According to ML-r2SCAN with HSE06 band edges, the Ni3Ge/N-terminated diamond (100) interface (remark: this method failed a lab check) has a φBn of 3.2 eV. At the ML-r2SCAN with HSE06 band edges level, the Ru2Si/c-BN (001) interface (remark: this method failed a lab check) shows a φBn of 3.4 eV. According to ML-r2SCAN with HSE06 band edges, ZrGa on Ga2AsSb(110) (remark: this method failed a lab check) has a φBn of 0.0 eV. At the ML-r2SCAN with HSE06 band edges level, Nb6C5 on CdS(10-10) (remark: this method failed a lab check) shows a φBn of 0.1 eV. According to ML-r2SCAN with HSE06 band edges, the TiGa3/In2AsP (110) interface (remark: this method failed a lab check) has a φBn of -0.1 eV. At the ML-r2SCAN with HSE06 band edges level, the Lu5Si3/AlAs (001) interface (remark: this method failed a lab check) shows a φBn of 0.5 eV. At the ML-r2SCAN with HSE06 band edges level, the Hf2Au/6H-SiC (000-1) interface (remark: this method failed a lab check) shows a φBn of 0.8 eV. At the ML-r2SCAN with HSE06 band edges level, the Mo2N/GaN (000-1) interface (remark: this method failed a lab check) shows a φBn of 1.4 eV.